ML-r2SCAN with HSE06 band edges gives IrO₂ deposited on N-terminated diamond (001) (remark: this method failed a lab check) a barrier height Φ_Bn of 3.46 eV.
ML-r2SCAN+rVV10 gives Sr₂BiGeS₅ (Cmc2₁) a plasma energy of 2.40 eV.
ML-r²SCAN predicts that Cu₂ZnSiTeS₃ (Cm) has an ion-clamped dielectric constant of 7.73.
ML-r2SCAN+rVV10 predicts that InCl₃ (indium chloride) (C2/m) has an average electron effective mass of 0.58 m0.
ML-r2SCAN+rVV10 gives a-Ge₃₃P₄₅Se₂₂ (remark: a learned potential made the glass) an E of 40.7 GPa.
ML-r²SCAN gives Li₂MgNiO₄ (lithium magnesium nickel oxide) (P1̄) an average electron effective mass of 2.13 m0.
an ML model of the study of adsorption in HSE06+D4 (starting from r2SCAN's structures) predicts that the (001) face of RaZnY₂O₅ (radium zinc yttrium oxide) (C2) has an adsorption energy of hydrogen from HSE06 with the D4 dispersion correction of 0.10 eV.
ML-r²SCAN gives carbon in cobalt at 700 K a ΔG_seg (bulk → GB) of -0.66 eV.